{"formula": "Li2CoAsO6", "sg": "R-3m", "xc": "ML-DFT-r2SCAN", "Debye temperature θD from the average phonon frequency [K]": 799}
{"formula": "hexagonal tungsten molybdenum sulfide (WMo3S8)", "sg": "P-6m2", "xc": "ML-r²SCAN+rVV10", "Debye temperature θD from the average phonon frequency [K]": 562}
{"formula": "Y3Co2Zn9", "sg": "Immm", "xc": "ML-DFT-r2SCAN", "Debye temperature θD from the average phonon frequency [K]": 275}
{"formula": "tetragonal nickel difluoride (NiF2)", "sg": "P42/mnm", "xc": "ML-DFT-r2SCAN", "Debye temperature θD from the average phonon frequency [K]": 556}
{"formula": "Na3AlAs2", "sg": "Ibam", "xc": "ML-DFT-r2SCAN", "Debye temperature θD from the average phonon frequency [K]": 311}
{"formula": "monoclinic intermetallic IrNb3", "sg": "C2/m", "xc": "ML-DFT-r2SCAN", "Debye temperature θD from the average phonon frequency [K]": 319}
{"formula": "tetragonal Cu2NiGeS4", "sg": "I-42m", "xc": "ML-DFT-r2SCAN", "Debye temperature θD from the average phonon frequency [K]": 414}
{"formula": "Dy2O2(TiN2)", "sg": "P-3m1", "xc": "ML-DFT-r2SCAN", "Debye temperature θD from the average phonon frequency [K]": 644}